Estimates, from a fitted model

ML-estimated bulk modulus B [GPa]:
Mo3Fe2N, 286
Al2GeO5, 155
H8CeO6, 35.6
Zn0.6Ni0.4O, 178
Zn0.94Mn0.06Se, 64
K8SnB2Sb5As, 16.5
Zn3SrS4, 60
Ho2Sn6Ir4NiGa4, 125
O8N, 9.5
Na0.2Li0.8Bi, 31.3
Ba4Ca3Si6SeO22, 88
Fe4La2O9, 137
SnBa3I2, 21.0
Cr2Mg3Ge6O18, 131
YAu2, 109
Mn2Sm2O7, 198
Pd3MnGd, 121
Ta1.7Mo0.3H0.94, 221
NaBa2Cl3, 26.6
Co2Cd3Ba4S9, 52
Bi0.1As1.9S3, 15.7
Cr3Ni9Mo, 208
K9B2As4P, 16.4
Si2.8056Sn1.2024P2.92, 52